Estimated by a model fitted to DFT

hafnon, HfSiO4, vacancy of Si next to interstitial Na / estimated HSE06 (remark: shallow levels aren't counted) / ε(+1/0) − E_V: 1.62 eV
wurtzite AlN, complex of a C_i interstitial and a Li atom at an interstitial site / ML-predicted HSE06 (remark: shallow levels aren't counted) / thermodynamic charge transition level (+3/+2) from the valence band: 1.05 eV
β-Ga2O3 (C2/m), Al on Ga's site next to Cu on Ga's site / ML-estimated HSE06 (remark: shallow levels aren't counted) / energy of the -1/-2 transition below the conduction band bottom: 1.32 eV
zircon, ZrSiO4, nearest-neighbour configuration of a single Be interstitial and the Fe-on-Si substitution / surrogate HSE06 (remark: shallow levels aren't counted) / +3/+2 ionization level above the VBM: 0.1 eV
ZB GaAs, complex of a Cl_As substitution and a Si_Ga substitution / surrogate HSE06 (remark: shallow levels aren't counted) / E_C − ε(+3/+1): 0.92 eV
Si, vacancy-assisted Mg on Si sites (with V_Si) in charge state -1, diamond-cubic / surrogate HSE06 / activation energy for migration: 2.09 eV
m-ZrO2, K_Zr substitution paired with a Sr_Zr substitution / ML-HSE06 / fixed-charge binding energy (q = -1): 1.63 eV
ceria (CeO2) (Fm-3m), nearest-neighbor pair of N at an O site and Be substituting for Ce / ML-predicted HSE06 / binding energy for all-neutral constituents: 2.61 eV
HfZrO4 (Pc), Fe on Hf's site next to Y on Zr's site, an ordered alloy / ML-predicted HSE06 (remark: shallow levels aren't counted) / -3/-4 level relative to the VBM: 5.45 eV
theta-Al2O3 (C2/m), single O interstitial with substitutional F on the O site as its nearest neighbour / ML-estimated HSE06 / neutral complex dissociation energy: 4.1 eV
zinc-blende BAs, vacancy-mediated Ba_B (V_B partner) [+2] / ML-predicted r2SCAN / migration barrier: 3.94 eV
α-quartz GeO2 (P3121), substitutional niobium on the germanium sublattice next to the oxygen vacancy / surrogate HSE06 (remark: shallow levels aren't counted) / transition level below conduction band (0/-1): 0.02 eV
Cu2O, Hf(i), q = +4, cuprite / ML-estimated r2SCAN / diffusion barrier: 1.07 eV
bulk 2H-MoS2, nearest-neighbour configuration of Sc occupying one Mo site and the Sn-on-Mo substitution / surrogate HSE06 (remark: shallow levels aren't counted) / E_C − ε(-2/-3): 0.41 eV
bixbyite In2O3, substitutional Cd on the In site paired with Be substituting for In at nearest-neighbour distance / ML-estimated HSE06 / equilibrium binding energy at mid-gap: 0.35 eV
3C-SiC (F-43m), Al on Si's site next to vanadium (V, which isn't a vacancy) on C's site / surrogate HSE / complex binding energy (energy released on pairing) for neutral defects: 2.43 eV
SiGe (F-43m), diffusing Zr interstitials with charge +4, ordered zinc-blende / ML-predicted HSE06 / kinetic barrier to long-range diffusion: 2.03 eV
monoclinic HfO2 (P21/c), Lu atom occupying a Hf site paired with a Te atom occupying an O site / surrogate HSE06 / complex binding energy with E_F at the host's own trapped hole's level: 1.48 eV
cubic CaF2, substitutional C on the F site and a single Ga atom replacing Ca on neighbouring sites / surrogate HSE06 (remark: shallow levels aren't counted) / distance of the 0/-1 level below the conduction band: 3.66 eV
bulk 2H-WS2, interstitial Ni immediately neighbouring a vacancy on the W sublattice / ML-predicted HSE06 (remark: shallow levels aren't counted) / energy of the 0/-1 transition above the valence band top: 0.52 eV
cubic diamond (C), N_C substitutional defect next to an interstitial Cu atom / ML-HSE06 / reaction energy gain for N_C(0) + Cu_i(0) → N_C–Cu_i(0): 3.09 eV
ZnS, W_Zn–V_Zn complex [+2], zinc-blende / ML-estimated r2SCAN / long-range migration barrier: 1.92 eV
2H-WSe2, Sr_W-Ni_i pair / ML-estimated HSE06 (remark: shallow levels aren't counted) / transition level above valence band (-2/-3): 1.44 eV
InGaZnO4 (P2/m), complex of phosphorus substituting for indium and silicon replacing a gallium atom, an ordered alloy / estimated HSE06 / binding energy of the pair in charge state +3: -0.27 eV
ZnTe (F-43m), diffusing Ru interstitials, q = +2, zinc-blende / estimated r2SCAN / migration barrier: 0.96 eV
bulk hexagonal BN, iron replacing a boron atom next to a missing boron atom / surrogate HSE06 / binding energy (positive if they attract) (Fe_B(-1) + v_B(-1) → Fe_B–v_B(-2)): 1.87 eV
wurtzite ZnO (P63mc), substitutional Li on the Zn site with a single P atom replacing O as its nearest neighbour / ML-predicted HSE06 (remark: shallow levels aren't counted) / thermodynamic +5/+4 level above the valence band: 0.35 eV
α-quartz SiO2, F_O-Na_i complex / estimated HSE06 / binding energy (positive if they attract) (Fermi level at the conduction band's bottom): 0.1 eV
rock-salt MgO, N(i)^-3 / ML-predicted r2SCAN / migration enthalpy: 2.1 eV
germanium, complex of F on the Ge sublattice and a single C atom replacing Ge at nearest-neighbour separation / ML-estimated HSE06 / binding energy of the complex formed via C_Ge(0) + F_Ge(-1) + 2 e⁻ → C_Ge–F_Ge(-3): 0.93 eV
rutile SnO2, Be_Sn-Sb_Sn pair / ML-HSE06 / reaction energy gain for Be_Sn(+1) + Sb_Sn(+1) → Be_Sn–Sb_Sn(+2): -0.02 eV
GaP (F-43m), arsenic migration by the vacancy mechanism, zinc-blende, on P's site, paired with a vacancy of P, charge -1 / ML-estimated HSE06 / migration barrier: 2.79 eV